Wherever a method is named below, the value is a machine-learned estimate of what it would give, not a calculation or measurement. Some random noise has been added.

Surrogate HSE06 hybrid DFT puts the complex binding energy (neutral pair from neutral constituents, isolated defects minus complex) for the Li_Ti–Pd_i pair in anatase (titanium(IV) oxide) at 4.0 eV.
For Te on the Ge sublattice sitting between the Ca5Au3 film and the Ge (111) surface (remark: an idealized interface), the best-site segregation energy (interface minus semiconductor interior) at the surrogate r2SCAN meta-GGA level of theory is -3.64 eV.
The surrogate HSE06 hybrid DFT result for the binding energy (neutral defects, positive means attraction) of the Al_Zn-Re_Zn complex in cubic ZnS is 0.39 eV.
If you need the segregation energy per atom (most stable interface position minus a position inside the semiconductor) for a substitutional Sn atom sitting between the TiCu (relaxed from COD 1524654) film and the Si (001) surface (remark: an idealized interface), surrogate r2SCAN meta-GGA gives -0.62 eV.
Within surrogate r2SCAN meta-GGA, the interfacial segregation energy for N at a site normally held by Si at the Rh2Si/Si (111) interface (remark: an idealized interface) comes to -2.1 eV.
In surrogate HSE06 hybrid DFT, the total vacancy-dopant binding energy associated with a vacancy with one Sn and three Mg on neighbouring lattice sites in diamond cubic Si (Fd-3m) (remark: all defects neutral) is 5.9 eV.
For a system consisting of the Sc_i defect at an interface site in the ZrSi2 (C49)/SiGe (001) stack (remark: an idealized interface), the surrogate r2SCAN meta-GGA segregation energy (energy change on moving the dopant from inside the semiconductor to its most stable interface site) is about -2.31 eV.
The table lists the surrogate r2SCAN meta-GGA segregation energy for a single Te atom replacing Ge at an interface site in the Hf5Ge3/Ge (111) stack (remark: an idealized interface) as -2.4 eV.
With the surrogate r2SCAN meta-GGA functional, the segregation energy (negative when the best interface site is more stable than a site inside the semiconductor) for Li at an interstitial site at the Si (110) face beneath a layer of VN (remark: an idealized interface) works out to -0.6 eV.
What does surrogate r2SCAN meta-GGA give for the segregation energy (energy change on moving the dopant from inside the semiconductor to its most stable interface site) of the VGe2/Si (001) interface with a substitutional Ga atom (remark: an idealized interface)? about -1.03 eV.
The surrogate r²SCAN+rVV10 prediction for the work of separation (relaxed separated slabs minus the joined interface, per unit area, with the impurity on its preferred side) of Ag (001)/ZrO2 (001) (tetragonal zirconia structure) with a sheet density of 1.5e14 Cl atoms per cm² between film and substrate (remark: this method failed a lab check: a work of adhesion's change between two substrates) is 0.7 J m⁻².
For the bulk-to-interface transfer energy (dopant energy at the best interface site minus that in the semiconductor) of interstitial Zn at the boundary between SiGe (001) and a film of a-Si0.6Ca0.4O1.16N0.29 (remark: an idealized interface; a learned potential made the glass), surrogate r2SCAN meta-GGA yields about -2.2 eV.
For interstitial Nb at the buried interface of Cu-covered Si (001) (remark: an idealized interface), the dopant segregation energy (best interface site relative to the semiconductor interior, negative if the interface is preferred) expected from surrogate r2SCAN meta-GGA is -1.6 eV.
